La₂NiPt₃ (space group Fmmm)
functional: ML-r2SCAN
predicted band gap: 0.00 eV

RbAlS2 (space group C2/c)
functional: ML-r²SCAN+rVV10
mean electron effective mass: 0.33 electron masses

Ag₂HgSnSe₃S (space group Cm), mercury vacancy, in the growth that favours it most
functional: ML-r²SCAN+rVV10 with HSE06 band edges
remark: further charges may be stable
formation energy with Fermi level in mid gap: 1.37 eV

a-PtZrTiN (atomic ratio Pt:Zr:Ti:N = 45:38:10:7)
functional: ML-r2SCAN
remark: a learned potential made the glass
density: 11.61 g/cm³

ZnTe (space group P63mc), P on Te's site
functional: ML-HSE06
remark: further charges may be stable
transition level above valence band (+1/0): 0.01 eV

GaSI₇ (space group Pc)
functional: ML-HSEsol
static dielectric constant: 8.6

V₃CrFe₂ (space group P4/mmm), (101) face
functional: ML-r2SCAN
surface energy: 2.68 J/m²

amorphous Sr55Si40Nb5 oxide
functional: an ML model of a learned potential
density: 3.84 g/cm³

amorphous Hf45W37Al10Ti8 oxide
functional: ML-r2SCAN
remark: a learned potential made the glass
static dielectric constant: 13.2

Nd3NbO7 (space group Cmcm)
functional: ML-r2SCAN
electronic permittivity: 4.65

Sc₄AlZn₇N₄ (space group I4₁/amd)
functional: ML-r2SCAN
formation energy: -0.98 eV per atom

Ba₂MgBi₂ (space group Cmc2₁), barium-site lanthanum, in the growth that favours it most
functional: ML-r²SCAN+rVV10 with HSE06 band edges
remark: further charges may be stable
formation energy with Fermi level in mid gap: 0.09 eV